# Estimates from a network trained on simulations for known or invented materials

| compound | space group | theory | resistivity–mean free path product along the best axis [×10⁻¹⁶ Ω m²] |
|---|---|---|---|
| Ba₂MgPt₃Sb₄ | P4̄m2 | ML-r2SCAN+rVV10 | 20.2 |